Crystal & Space group & Theory & Result \\
\hline
Nd3Ge2S8I & C2/c & ML-DFT (r2SCAN) & phonon free energy F$_{ph}$(100 K) 31.6 meV per atom \\
BaRu2S13 & I4mm & ML-DFT (r2SCAN) & theoretical density 3.36 g cm⁻³ \\